Estimated by a model fitted to DFT

Crystal  Method  Remark  Work of separation [J/m²]
rock-salt NbN(100)/K(110) interface  surrogate r²SCAN+rVV10  -  0.5
LaRh(010)/SrTiO3(110) interface  surrogate r²SCAN+rVV10  this method failed a lab check: work of separation  1.3
PtSn2(111)/Ba2NF(0001) interface  surrogate r²SCAN+rVV10  this method failed a lab check: work of separation  0.6
Im-3m W(100) on Fm-3m Pb(111)  surrogate r²SCAN+rVV10  -  2.8